Surrogate-model predictions

{"compound": "Pm-3m PrMg(110)/P31c Si3N4(10-10) interface", "method": "ML-r2SCAN+rVV10", "remark": "this method failed a lab check: work of separation", "work of separation [J/m²]": 3.08}
{"compound": "Fm-3m Cu(110) on Fm-3m SnTe(100)", "method": "ML-r2SCAN+rVV10", "remark": "this method failed a lab check: work of separation", "work of separation [J/m²]": 1.66}
{"compound": "Fm-3m CoSi2(110)/R-3c InF3(01-12) interface", "method": "ML-r2SCAN+rVV10", "remark": "this method failed a lab check: work of separation", "work of separation [J/m²]": 1.03}
{"compound": "I-42m Ag2ZnSnS4(001)/Pnma Sb2S3(100) interface", "method": "ML-r2SCAN+rVV10", "work of separation [J/m²]": 0.41}